# Values estimated by a neural network (not simulated directly)

With ML-r2SCAN meta-GGA, we obtain for Sc4GeAs3 (Cmmm) an ωp of 3.3 eV.

Calculations on an InAs/Al₀.₉₃₇₅Ga₀.₀₆₂₅As₀.₀₆₂₅Sb₀.₉₃₇₅ heterostructure, pseudomorphic on AlSb(001) with ML-HSE06 + spin-orbit coupling (remark: this method failed a lab check) yield a VBM of the first layer relative to the second layer of -0.1 eV.

Calculations on the (10-14) surface of P3SO3F17 (R3) with ML-r2SCAN+rVV10 yield a surface energy γ of 0.1 J/m2.

With ML-r2SCAN meta-GGA, we obtain for As₃CsIr₂Ni (Pmmm) a heat of formation of -0.4 eV/atom.

With ML-HSE06 + spin-orbit coupling, we obtain for an Al₀.₁₂₅In₀.₈₇₅As/GaAs heterostructure, pseudomorphic on GaSb(001) (remark: this method failed a lab check) a VBM of the first layer relative to the second layer of -0.4 eV.

With ML-r2SCAN meta-GGA, we obtain for Mg₃RhSr₂ (Pmm2) an ωp of 4.0 eV.

Calculations on the (131) face of N₅V₄ (P1̄) with ML-r2SCAN meta-GGA yield a surface energy γ of 1.1 J/m2.

Calculations on GdSi on ZnO(0001) with ML-r2SCAN meta-GGA yield a γ_int of -4.2 J/m2.